# Properties predicted by machine learning for real and hypothetical materials

CsCl-type TiTc (221) / ML-r2SCAN+rVV10 / E_surf 3.21 J/m2
monolayer h-BN on VSe2 / ML-r2SCAN+rVV10 / unrelaxed interfacial cleavage energy 0.28 J/m2
Mg3Ta2O8 (space group Cmce), (110) surface, from the bulk band edges / ML-hybrid DFT (HSE06) / ionization potential 8.84 eV
Ti-terminated orthorhombic perovskite-structured CaTiO3 (010) covered by CuAu (101) / ML-r2SCAN+rVV10 with HSE06 band edges / n-type Schottky barrier height 0.59 eV
Tc8Pt (211) (space group I4/mmm, No. 139) / ML-DFT (r2SCAN) / workfunction 4.46 eV
Ca2ICl3 (space group P-4m2, No. 115) / ML-r2SCAN+rVV10 / estimated energy band gap 4.67 eV
La3BiMn8O20 (space group Cmm2, No. 35) / ML-hybrid DFT (HSE06) / electronic part of the relative permittivity (εel) 5.42
a-SrO/4H-SiC gate stack / ML-r2SCAN with hybrid band edges (remark: a learned potential made the glass; this method failed a lab check) / conduction band offset (CBO, SrO minus 4H-SiC) -0.78 eV
ZrCr6Ga2 (space group P4/mmm, No. 123) / ML-r2SCAN+rVV10 / ΔEf -0.06 eV per atom
ZrSiSe/MoSSe monolayer (S side down) junction / ML-r2SCAN+rVV10 / unrelaxed interfacial cleavage energy 0.30 J/m2
La0.5Y0.5Ga0.5Lu0.5O3/Sr0.5Pb0.5HfO3 on CaZrO3(001) / an ML model of a dielectric-dependent hybrid + spin-orbit coupling (remark: this method failed a lab check) / VBO (La0.5Y0.5Ga0.5Lu0.5O3 − Sr0.5Pb0.5HfO3) -0.53 eV
melt-quenched amorphous Zr–P–N–H (41 at.% Zr, 12 at.% P, 10 at.% N and 37 at.% H, 2.484 g/cc) / ML-r2SCAN+rVV10 (remark: a learned potential made the glass) / formation energy -0.83 eV per atom
MnCo6As4 (space group P-6m2, No. 187) / ML-DFT (r2SCAN) / unscreened plasma frequency 2.35 eV
Sr4SbPO (space group I4mm) / ML-r2SCAN+rVV10 / average electron effective mass 0.31 m0
amorphous SiO2/HfO2 with an oxide layer of 75% Ba and 25% Tb / ML-DFT (r2SCAN) (remark: a learned potential made the glass; this method failed a lab check; the HfO2 is largely crystalline) / ΔVth -1.164 V
AgRuS3 (100) (space group P21/c, No. 14) / ML-r2SCAN+rVV10 / workfunction 5.20 eV